These calculated values have been blurred a little, so none is exact

According to approximate HSE06, O on C's site next to P on Si's site in 3C-SiC has a binding energy of the complex formed via O_C(+1) + P_Si(+1) → O_C–P_Si(+2) of -0.12 eV.
According to approximate HSE06, a complex of Sn substituting for Si and interstitial Li in α-quartz SiO2 has a binding energy, neutral complex from neutral partners of 2.52 eV.